YSc₇Ge₈O₂₈ [P2] by ML-r2SCAN meta-GGA (remark: without LO-TO splitting) => maximum zone-center phonon frequency (no LO-TO splitting) 882 cm^-1
Fm-3m Ag(111) on F-43m AlP(111)A by ML-r2SCAN+rVV10 (remark: this method failed a lab check) => W_sep 1.36 J m-2
Ni₄Au₂Ge₃ [C2/m] by ML-r2SCAN meta-GGA => plasma frequency ω_p 4.64 eV
amorphous P10Sn5Te49S36 by ML-r2SCAN+rVV10 (remark: a learned potential made the glass) => formation energy per atom (E_form) 0.00 eV atom⁻¹
CaCdSe₂ [Pmn2₁] by ML-r2SCAN+rVV10 => direction-averaged phonon thermal conductivity of the isotopically pure crystal at 300 K from the Boltzmann transport equation with r2SCAN 2.26 W m-1 K-1
CaV₄TeO₈ [C2/m] by ML-r2SCAN+U => estimated band-gap energy 0.60 eV
YHfIn₂Pd₆Rh₁₄ [Immm] by ML-r2SCAN meta-GGA => shear modulus 85 GPa
CsLa2HO3 [Immm], (110) surface, from the bulk band edges by ML-r2SCAN meta-GGA => IP 3.81 eV
(101) Rb₄VTe₄ surface [P4₂/nmc] by ML-r2SCAN+rVV10 => γ_surf 0.24 J m-2
Dy₅Ge₃B [P6₃/mcm] by ML-r2SCAN meta-GGA => enthalpy of formation -0.78 eV atom⁻¹
(012̄) Rb₅Cr₆O₁₂ surface [P1̄] by ML-r2SCAN+U+rVV10 => γ_surf 0.72 J m-2
Sr₂CoSnO₆ [R3̄m] by ML-HSE06 hybrid DFT => estimated band-gap energy 1.90 eV
amorphous Si36P23Ca24Al17 oxynitride with 10% N by ML-r2SCAN+rVV10 (remark: a learned potential made the glass) => mass density 2.72 g/cc
(0001) Y₆Au₂Mg surface [P6̄2m] by ML-r2SCAN meta-GGA => ΔE_H* (r2SCAN) -1.19 eV
LiAuS [Fddd], neutral S vacancy, S-rich by ML-HSE06 hybrid DFT => energy of formation 2.22 eV
SrTiO₃/BaGe₀.₇₅Ti₀.₂₅O₃ interface, (001) orientation, at the in-plane lattice constant of Ba₀.₅Pb₀.₅TiO₃ by an ML model of a dielectric-dependent hybrid+SOC (remark: this method failed a lab check) => conduction band offset E_c(BaTi₀.₂₅Ge₀.₇₅O₃) − E_c(SrTiO₃) -0.31 eV
LiY5Mo2O12 [Cm] by ML-r2SCAN+U and HSE06 => high-frequency dielectric constant 4.35
Zr₄RhO₁₂ [Im3̄m] by ML-r2SCAN meta-GGA => enthalpy of formation -2.54 eV atom⁻¹
Y₁₆Sc₇NiO₈ [P3] by ML-r2SCAN meta-GGA => estimated band-gap energy 0.00 eV
β-Al₀.₂₅In₀.₂₅Ga₁.₅O₃/β-Ga₀.₅Al₁.₅O₃ interface, (001) orientation, at the in-plane lattice constant of β-Ga₂O₃ by an ML model of a dielectric-dependent hybrid+SOC (remark: this method failed a lab check) => conduction band offset E_c(β-Al₁.₅Ga₀.₅O₃) − E_c(β-Al₀.₂₅In₀.₂₅Ga₁.₅O₃) 1.25 eV
CaY4Rh5 [P4/mmm] by ML-r2SCAN meta-GGA => estimated band-gap energy 0.00 eV
HfB2 on Ge(110) by ML-r2SCAN with HSE06 band edges (remark: this method failed a lab check) => n-type SBH 0.46 eV
Li2Si2O5 [Imm2] by ML-HSE06 hybrid DFT => estimated band-gap energy 6.61 eV
Ni₂AlNbO₆ [R3], neutral missing O atom (VO), O-rich by ML-DFT-LDA => energy of formation 5.48 eV
(101) Ta₂Pd surface [Fmmm] by ML-r2SCAN meta-GGA => γ_surf 2.50 J m-2
NaSr₄Sb₃O₁₂ [Im3̄m] by ML-r2SCAN meta-GGA => CBM effective mass 0.38 m0
(102) Re₂CN₃ surface [P2₁] by ML-r2SCAN meta-GGA => work function Φ 5.10 eV
amorphous Si₃₅.₆B₂.₃O₃₇.₃N₂₄.₉ by ML-r2SCAN meta-GGA (remark: a learned potential made the glass) => static dielectric constant ε_0 5.45
trigonal La₂O₃(0001)/MgPtF₆(011̄2) [R3̄] by ML-r2SCAN+rVV10 with HSE06 band edges => valence band offset E_v(La₂O₃) − E_v(MgPtF₆) 2.39 eV
(101̄0) Be₃VN₃ surface [P6₃/mmc] by ML-r2SCAN meta-GGA => γ_surf 1.99 J m-2
WP2Se7 [Cccm] by ML-r2SCAN+rVV10 => enthalpy of formation -0.16 eV atom⁻¹
Rb₂ThZnTe₅ [P4/mbm] by ML-r2SCAN+rVV10 => direction-averaged phonon thermal conductivity of the isotopically pure crystal at 300 K from the Boltzmann transport equation with r2SCAN 0.64 W m-1 K-1